Compound	Symmetry	System	Theory	Remark	Formation energy with Fermi level in mid gap [eV]
orthorhombic perovskite ScYO3	-	O-site F, growth conditions giving the lowest defect formation energy	ML-r2SCAN with HSE06 band edges	further charges may be stable	-0.93
GaNiDy3S7	P6_3, #173	S vacancy, growth conditions giving the lowest defect formation energy	ML-r2SCAN with HSE06 band edges	further charges may be stable	1.89